LiCu7Al8Te16 (I-4), (112) surface; ML-r2SCAN; surface energy: 0.4 J/m^2
Sr3LaCr2Ta2O12 (Pm, No. 6); ML-HSE06; clamped-ion dielectric permittivity ε(∞): 4.9
Y3GaS6 (R3), As on Ga's site; ML-r²SCAN with HSE06 band edges (remark: further charges may be stable); trap level E_t − E_v (+/0): 1.0 eV
U2PtC2(110) surface (I4/mmm, No. 139); ML-r2SCAN; r²SCAN adsorption energy of OH: -1.6 eV